Estimates, from a fitted model

For each compound: ML-estimated band gap [eV]; ML-estimated Debye temperature θ_D [K]; ML-estimated thermal conductivity κ [W/(m K)]; ML-estimated bulk modulus B [GPa]
Y4PH8Cl 2.19, 466, 3.31, 68
EuBi0.85La0.15W2O9 3.70, 316, 2.14, 100
Sn2MgMoO6 (tin magnesium molybdenum oxide) 2.24, 304, 4.15, 43
Ta0.02V0.98O2 0.56, 608, 3.05, 200
Se0.8S0.2 1.96, 154, 1.33, 14
Li2In2Pb3S3O16 3.98, 297, 1.25, 53
Al0.15In0.85As 0.71, 254, 6.7, 62
Al0.9Ga0.1As0.9Sb0.1 1.91, 369, 13.6, 72